Estimated by a model fitted to DFT

YVO4(100) (I41/amd) covered by Tm(0001) (P63/mmc) | surrogate r2SCAN+rVV10 (remark: this method failed a lab check: work of separation) | work of separation 2.57 J/m²
MgO(100) (Fm-3m) covered by Cu2CdSiTe4(001) (I-42m) | surrogate r2SCAN+rVV10 | work of separation 0.51 J/m²
Fm-3m NbN(100) on Pm-3m LaMg(100) | surrogate r2SCAN+rVV10 | work of separation 1.84 J/m²
R-3m NaInSe2(01-12) on Pnnm Bi2O2S(021) | surrogate r2SCAN+rVV10 | work of separation 0.4 J/m²
Ba2ZnN2(110) (I4/mmm) covered by ScNiBi(110) (F-43m) | surrogate r2SCAN+rVV10 | work of separation 1.32 J/m²
CuInS2(101) (I-42d) covered by PtCoO2(0001) (R-3m) | surrogate r2SCAN+rVV10 (remark: this method failed a lab check: work of separation) | work of separation 2.94 J/m²
AuSn4(110) (Ccce) covered by TiN(100) (Fm-3m) | surrogate r2SCAN+rVV10 | work of separation 0.91 J/m²
ScRh3(100) (Pm-3m) covered by NdTe(100) (Fm-3m) | surrogate r2SCAN+rVV10 | work of separation 2.85 J/m²
CrB(021) (Cmcm) covered by Nb2Se(100) (C2/m) | surrogate r2SCAN+rVV10 | work of separation 3.49 J/m²
KH(100) (Fm-3m) covered by ZrH2(101) (I4/mmm) | surrogate r2SCAN+rVV10 (remark: this method failed a lab check: work of separation) | work of separation 0.58 J/m²
TlAgTe(100) (Pnma) covered by Os(0001) (P63/mmc) | surrogate r2SCAN+rVV10 (remark: this method failed a lab check: work of separation) | work of separation 1.59 J/m²
V5Si3(100) (I4/mcm) covered by Mo5Si3(100) (I4/mcm) | surrogate r2SCAN+rVV10 | work of separation 5.28 J/m²
LaAlO3(110) (Pm-3m) covered by V(111) (Im-3m) | surrogate r2SCAN+rVV10 (remark: this method failed a lab check: work of separation) | work of separation 2.25 J/m²
ZrSi(001) (Cmcm) covered by Po(100) (Pm-3m) | surrogate r2SCAN+rVV10 | work of separation 1.3 J/m²
anatase-structured TiO2(001) covered by Cu3Au(111) | surrogate r2SCAN+rVV10 (remark: this method failed a lab check: a work of adhesion's change between two substrates) | work of separation 1.01 J/m²
Ir3Ge7(110) (Im-3m) covered by LaZn(110) (Pm-3m) | surrogate r2SCAN+rVV10 | work of separation 2.65 J/m²
Im-3 IrP3(100) on Fm-3m NdN(100) | surrogate r2SCAN+rVV10 | work of separation 1.69 J/m²
CrB(111) (Cmcm) covered by NiSi(001) (Pnma) | surrogate r2SCAN+rVV10 | work of separation 3.72 J/m²
Fm-3m Co(111) on I-42d CuInSe2(101) | surrogate r2SCAN+rVV10 (remark: this method failed a lab check: work of separation) | work of separation 1.81 J/m²
Hf2Si(101) (I4/mcm) covered by ZrC(100) (Fm-3m) | surrogate r2SCAN+rVV10 | work of separation 2.94 J/m²
CoAl(110) on NbC(001) (rock salt structure) | surrogate r2SCAN+rVV10 (remark: this method has passed no lab check, and failed one on pairs that react) | work of separation 2.67 J/m²
GaPO4(01−12) covered by Pb(111) | surrogate r2SCAN+rVV10 (remark: this method failed a lab check: a work of adhesion's change between two substrates) | work of separation 0.31 J/m²
YB12(110) (Fm-3m) covered by Ti2O(0001) (P-3m1) | surrogate r2SCAN+rVV10 | work of separation 6.07 J/m²
I4/m CsAgO(101) on R-3 CrCl3(0001) | surrogate r2SCAN+rVV10 | work of separation 0.16 J/m²